Estimates from a network trained on simulations for possibly hypothetical materials.

| formula | symmetry | system | theory | defect formation energy [eV] |
|---|---|---|---|---|
| As1 Be1 In2 | P-3m1 | neutral Be vacancy (VBe), μ_Be at the Be-rich limit | ML-HSE06 hybrid DFT | 0.5 |
| strontium yttrium niobate (Sr₂YNbO₆) | C2/m | neutral O vacancy (VO), μ_O at the O-rich limit | ML-r2SCAN meta-GGA | 6.8 |
| Fe2 Ir1 Ni2 | P4₂/mnm | neutral Ir vacancy (VIr), μ_Ir at the Ir-rich limit | ML-r2SCAN meta-GGA | 2.0 |
| H1 Hf1 N1 | R-3m | neutral N vacancy (VN), μ_N at the N-rich limit | ML-r²SCANh | 3.8 |
| Cd2 Cl3 Li2 P1 | P-4m2 | neutral Li vacancy (VLi), μ_Li at the Li-rich limit | ML-r²SCAN+rVV10 | 3.1 |
| Li1 Na2 S4 V1 | I-4 | neutral Na vacancy (Vac_Na), μ_Na at the Na-rich limit | ML-r²SCAN+rVV10 | 3.5 |
| As1 In1 Se1 | Cmcm | neutral In vacancy (VIn), μ_In at the In-rich limit | ML-r²SCAN+rVV10 | 1.6 |
| Fe5 La2 Si4 | Fmmm | neutral Fe vacancy (VFe), μ_Fe at the Fe-rich limit | ML-r2SCAN meta-GGA | 0.8 |
| calcium metatantalate (CaTa₂O₆) | Pbcn | neutral O vacancy (VO), μ_O at the O-rich limit | ML-r2SCAN meta-GGA | 6.4 |
| Ag1 Hg1 Ni1 Se4 Si1 | Pc | neutral Se vacancy (VSe), μ_Se at the Se-rich limit | ML-r²SCAN+rVV10 | 1.8 |
| Ag3 As4 Li6 Sb3 Zn2 | P-1 | neutral Ag vacancy (VAg), μ_Ag at the Ag-rich limit | ML-r2SCAN meta-GGA | 0.3 |
| Ni1 Si3 Sr2 | P2/m | neutral Sr vacancy (VSr), μ_Sr at the Sr-rich limit | ML-r2SCAN meta-GGA | 3.4 |